{"compound": "non-crystalline SiO2-Y2O3-Al2O3 (molar ratio 78:17.7:4.3)", "method": "ML-DFT-r2SCAN", "remark": "a learned potential made the glass", "low-frequency dielectric constant": 8}
{"compound": "non-crystalline Al79N13Cu8 (2.429 g/cc)", "method": "ML-DFT-r2SCAN", "remark": "a learned potential made the glass", "low-frequency dielectric constant": 16}
{"compound": "non-crystalline Se52Ge29As19", "method": "ML-DFT-r2SCAN", "remark": "a learned potential made the glass", "low-frequency dielectric constant": 12}
{"compound": "non-crystalline MgO-SnO2-In2O3-ZnO (molar ratio 40.7:24.9:13:21.5)", "method": "ML-DFT-r2SCAN", "remark": "a learned potential made the glass", "low-frequency dielectric constant": 14}
{"compound": "non-crystalline Se75S20As5", "method": "ML-DFT-r2SCAN", "remark": "a learned potential made the glass", "low-frequency dielectric constant": 7.4}
{"compound": "amorphous Sn19Pb12Te69", "method": "ML-DFT-r2SCAN", "remark": "a learned potential made the glass", "low-frequency dielectric constant": 41}
{"compound": "non-crystalline Zr0.89Sc0.11O0.95N0.66", "method": "ML-DFT-r2SCAN", "remark": "a learned potential made the glass", "low-frequency dielectric constant": 28}
{"compound": "non-crystalline Te54As28Ge12Sb6", "method": "ML-DFT-r2SCAN", "remark": "a learned potential made the glass", "low-frequency dielectric constant": 25}
{"compound": "non-crystalline Lu2O3-doped HfO2 (7.5 mol% Lu2O3)", "method": "ML-DFT-r2SCAN", "remark": "a learned potential made the glass", "low-frequency dielectric constant": 19}
{"compound": "amorphous Hf63Sr28Ta9 oxide", "method": "ML-DFT-r2SCAN", "remark": "a learned potential made the glass", "low-frequency dielectric constant": 17}
{"compound": "non-crystalline In0.46Zn0.38Ga0.16O1.31", "method": "ML-DFT-r2SCAN", "remark": "a learned potential made the glass", "low-frequency dielectric constant": 14}
{"compound": "non-crystalline ZnO/GeO2-doped SiO2 (18 mol% ZnO and 6 mol% GeO2)", "method": "ML-DFT-r2SCAN", "remark": "a learned potential made the glass", "low-frequency dielectric constant": 4.9}